Within ML-r2SCAN+U shifted to the HSE06 gap, BaLaGd₃Mo₂O₁₀ (P-1, No. 2) is found to have a birefringence at 589 nm of 0.115.

Within ML-DFT (r2SCAN), VZn4Cr3Sn4O24 (P21) is found to have an average speed of sound of 3.01 km s⁻¹.

Within ML-r2SCAN and r2SCAN+rVV10, NaInSe2 (I4/mcm) is found to have a clamped-ion polarisability of 15.3 Å³ per formula unit.

Within ML-r2SCAN+rVV10, CaTe2Bi (I-4m2) is found to have an imaginary permittivity ε″ at 633 nm of 5.5.